Estimates for ideal, clean interfaces

- I41md NbAs(101) on C2/m Nb6C5(110): estimated r2SCAN+rVV10 ideal work of separation (W_sep) 3.07 J m-2